Task: estimate the ML-r²SCAN result for Sc15V2Cu3O5 (Pm-3m, cubic).
Answer: elastic constant (C11) 190 GPa

Q: What does ML-r²SCAN give for CaRhPdAl3 (Pmma, orthorhombic)?
A: The elastic constant (C11) is 153 GPa.

Q: What does ML-r²SCAN give for Sc2Mg2C (P-3m1, trigonal)?
A: The elastic constant (C11) is 157 GPa.

Task: estimate the ML-r²SCAN result for TaPd2Zn (P4/mmm).
Answer: elastic constant (C11) 311 GPa

Q: What does ML-r2SCAN+rVV10 give for LaSc3Ag2Sb8N2 (P-4m2, tetragonal)?
A: The elastic constant (C11) is 126 GPa.

Q: What does ML-r²SCAN give for NiPtPb2 (P-3m1, trigonal)?
A: The elastic constant (C11) is 152 GPa.

Task: estimate the ML-r²SCAN result for CaTi4Ir5 (P4/mmm, tetragonal).
Answer: elastic constant (C11) 315 GPa

Q: What does ML-r²SCAN give for FeNi2F6 (P42/mnm, tetragonal)?
A: The elastic constant (C11) is 138 GPa.

Q: What does ML-r²SCAN give for LaPdSnGe (Cmcm, orthorhombic)?
A: The elastic constant (C11) is 129 GPa.

Task: estimate the ML-r²SCAN result for Ba3Rh2H12 (P-3m1, trigonal).
Answer: elastic constant (C11) 63 GPa

Q: What does ML-r²SCAN give for La7Ag2P6Pd16 (Pc, monoclinic)?
A: The elastic constant (C11) is 166 GPa.

Task: estimate the ML-r²SCAN result for CaPd4Au2 (I4/mmm, tetragonal).
Answer: elastic constant (C11) 184 GPa

Q: What does ML-r2SCAN+rVV10 give for Ag2HgSb2PtS7 (P2/c, monoclinic)?
A: The elastic constant (C11) is 61 GPa.

Task: estimate the ML-r²SCAN result for YPt9Bi2 (P4/mmm, tetragonal).
Answer: elastic constant (C11) 239 GPa

Q: What does ML-r²SCAN give for Cu4InP10 (C2/m)?
A: The elastic constant (C11) is 145 GPa.

Task: estimate the ML-r²SCAN result for Al2PdNi6 (Cmmm, orthorhombic).
Answer: elastic constant (C11) 278 GPa